compound, symmetry, system, method, remark, result
tungsten bronze Ba3TiNb4O15, -, -, ML-r²SCANh, -, predicted electronic band gap 3.56 eV
Ru2Si/InP(001), -, -, ML-DFT-r2SCAN, -, interfacial energy σ 0.71 J/m²
InRh2Ga2, Fddd, -, ML-DFT-r2SCAN, -, E_form -0.52 eV atom⁻¹
HfO2 with a Mo3Al overlayer, -, -, ML-DFT-r2SCAN, a learned potential made the glass; this method failed a lab check, "effective gate work function φm,eff 3.76 eV"
β-Al1.5Ga0.5O3/β-Al0.25In0.5Ga1.25O3 on β-Ga2O3(−201), -, -, an ML model of a dielectric-dependent hybrid+SOC, this method failed a lab check, valence band offset (first layer relative to the second layer) -0.72 eV
BaHfN2, #194, -, ML-DFT-r2SCAN, -, electron effective mass m* 0.33 m0
Pt5Pd2, I4/mmm, (001) surface, ML-DFT-r2SCAN, -, surface energy γ 1.80 J/m²
Mg2SnI6, #212, -, ML-r²SCAN+rVV10, -, electron effective mass m* 0.86 m0
Y4FeGe8, Pmm2, -, ML-DFT-r2SCAN, -, electron-phonon resistivity at 300 K 59 uOhm cm
Al2Te5, I4/m, at 300 K, ML-r²SCAN+rVV10, -, lattice thermal conductivity without isotope scattering 3.6 W/m-K
Rb6Sc13O22, #65, -, ML-DFT-r2SCAN, -, compression modulus 99 GPa
PdAu2Sb6, P-31m, (10-11) surface, ML-r²SCAN+rVV10, -, E_vac − EF 4.62 eV
LaCu2(10-10) contact on InGaP2(100) [zincblende (110)], -, -, ML-r²SCAN+rVV10 with HSE06 band edges, this method failed a lab check, electron injection barrier 0.84 eV
K4Ag2Te2S, C2/c, (001) surface, ML-DFT-r2SCAN, -, surface energy γ 0.20 J/m²
amorphous Ge72Sc28 oxynitride with 10% N, -, -, ML-DFT-r2SCAN, a learned potential made the glass, energy of formation per atom -2.29 eV atom⁻¹
CaSc2O4, Cmcm, F on O's site, ML-DFT-HSE06, further charges may be stable, (+/0) thermodynamic transition level above the valence band edge 4.54 eV
BaAlGe (10-12), #194, -, ML-DFT-r2SCAN, -, surface energy γ 0.63 J/m²
film of PtS2(0001) on ScInN2(100) (Pmc21) [wurtzite (11-20)], -, -, ML-r²SCAN+rVV10 with HSE06 band edges, -, valence band offset (film relative to the substrate) -0.21 eV
"AlAs1−xSbx (x = 0.1875)/AlAs1−xPx (x = 0.6875) interface, pseudomorphic on GaAs(001)", -, -, ML-HSE06+SOC, this method failed a lab check, valence band offset (first layer relative to the second layer) 0.63 eV
Sr2Ge3, Cmcm, (010) surface, ML-DFT-r2SCAN, -, E_vac − EF 2.00 eV
Mg2Zn6CoNi3, #44, -, ML-DFT-PBEsol, -, electron-phonon resistivity at 300 K 20.3 uOhm cm
ML PbI2 supported on In(101), -, -, ML-r²SCAN+rVV10 with HSE06 band edges, this method failed a lab check, electron injection barrier -0.26 eV
amorphous Ge45Sb55, -, -, ML-r²SCAN+D3, a learned potential made the glass, predicted energy gap excluding band tails 1.08 eV
Ba3Pd4As4, Pmmm, -, ML-DFT-r2SCAN, -, compression modulus 73 GPa
amorphous Si14As27Sb17Te42, -, -, ML-r²SCAN+rVV10, a learned potential made the glass, material density 5.12 g/cc
Sr2HfTaO6, #14, -, ML-DFT-r2SCAN, -, plasma frequency 2.95 eV
4H-SiC covered by Hf0.8Si0.2O1.22N0.52, -, -, ML-r²SCAN with hybrid band edges, a learned potential made the glass; this method failed a lab check, conduction band offset (insulator relative to the semiconductor) 0.58 eV
Ni64Fe12Zr8P16 glass, -, -, ML-DFT-r2SCAN, a learned potential made the glass; the modulus is about 15% above a fully relaxed glass's, modulus of elasticity in tension 125 GPa
monolayer GaS on Al(111), -, -, ML-r²SCAN+rVV10, -, work of adhesion W_adh for rigid separation 0.30 J/m²
Hf2ZrO5S, #14, -, ML-r²SCAN+rVV10, -, compression modulus 193 GPa
SrYScTe4, P2/m, "(001) surface, from the bulk band edges", ML-r²SCAN+rVV10, -, IP 2.55 eV
lanthanum metal (La), #194, isolated Cu solute atom, ML-DFT-r2SCAN, -, solution enthalpy referenced to the pure solute element 0.44 eV